Machine-learning estimates, not calculations

MnP-type PdSi(111)–Pd(111) interface by ML-r2SCAN+rVV10 (remark: this method has passed no lab check, and failed one on pairs that react) → W_sep 3.7 J m⁻²
FeB-type TiSi(110)–Ca(111) interface by ML-r2SCAN+rVV10 (remark: this method has passed no lab check, and failed one on pairs that react) → W_sep 1.9 J m⁻²